Q: What does ML-r2SCAN+rVV10 and r2SCAN give for tetragonal Rh2S6SiZn (P42/nmc)?
A: The hole polaron coupling constant (Froehlich alpha) is 0.39.

Q: What does ML-r2SCAN+rVV10 and r2SCAN give for monoclinic O8TiW2 (C2/m)?
A: The hole polaron coupling constant (Froehlich alpha) is 3.9.

Task: estimate the ML-r²SCAN result for trigonal BiO24Sb4Ta3Ti4 (P-31c).
Answer: hole polaron coupling constant (Froehlich alpha) 2.89

Q: What does ML-r2SCAN+rVV10 and r2SCAN give for SrCaSeTe (R3m)?
A: The hole polaron coupling constant (Froehlich alpha) is 1.55.